ML estimates for possibly hypothetical materials (not simulated directly).

| compound | space group | case | functional | remark | result |
|---|---|---|---|---|---|
| Fe$_{3}$B$_{7}$ | Im$\bar{3}$m | - | ML-r2SCAN | - | shear modulus 154 GPa |
| Au$_{2}$AlSc$_{3}$Mg$_{7}$Ca$_{2}$ | P$\bar{6}$m2 | (21$\bar{3}$0) slab | ML-r2SCAN | - | work function 3.2 eV |
| P42/mnm MoO2(101) on F-43m DyNiSb(110) | - | - | ML-r2SCAN+rVV10 | this method failed a lab check | work of separation 1.9 J/m² |
| Mn2Ni2Nb3O12 | Pnma | - | ML-r2SCAN+U | - | predicted band gap 1.1 eV |
| Ga$_{3}$Mg$_{2}$La | P6/mmm | (11$\bar{2}$1) slab | ML-r2SCAN | - | work function 3.7 eV |
| Au$_{3}$YC$_{3}$ | P6$_{3}$/mmc | neutral vacancy on the carbon sublattice ($\mathrm{V_{C}}$), under carbon-rich conditions | ML-r2SCAN | - | defect formation energy 0.7 eV |
| Ni$_{6}$In$_{2}$CrLa$_{2}$ | P4/mmm | - | ML-r2SCAN | - | shear modulus 35 GPa |
| Ru$_{2}$Cu$_{2}$TaO$_{8}$ | R$\bar{3}$m | - | ML-r2SCAN+rVV10 | - | predicted band gap 0.0 eV |